Calculated results with some random noise added

α-quartz SiO2, C_Si-Zr_Si pair / approximate HSE06 (remark: C_Si–Zr_Si(-2) has rearranged away from the named sites; the host may rearrange around C_Si–Zr_Si(-2); some electrons of C_Si(-2) may be the host's own; the host may rearrange around C_Si(-2)) / complex binding energy with E_F at the conduction band's bottom 2.49 eV
wurtzite GaN (P63mc), Zn_Ga substitution beside Sc in place of one Ga atom / approximate HSE06 / binding energy (Fermi level at the conduction band's bottom) 0.2 eV
m-HfO2, Si-on-Hf substitution and an empty Hf lattice site side by side / approximate HSE06 (remark: Si_Hf–v_Hf can rearrange into a lower defect) / defect-pair binding energy for Si_Hf(0) + v_Hf(-3) → Si_Hf–v_Hf(-3) 1.96 eV
diamond cubic Si (Fd-3m), single C interstitial and the S_Si substitutional defect on neighbouring sites / approximate HSE06 (remark: S_Si–C_i can rearrange into a lower defect) / complex binding energy for total charge +1 1.9 eV
monoclinic ZrO2, substitutional titanium on the zirconium sublattice beside a Sr_Zr substitution / approximate HSE06 / equilibrium binding energy at mid-gap 0.7 eV
4H-SiC, silicon vacancy beside a B_Si substitution / approximate HSE06 (remark: B_Si–v_Si(0) can rearrange into a lower defect; B_Si–v_Si can rearrange into a lower defect; v_Si can rearrange into a lower defect) / binding energy with pair and constituents neutral 1.25 eV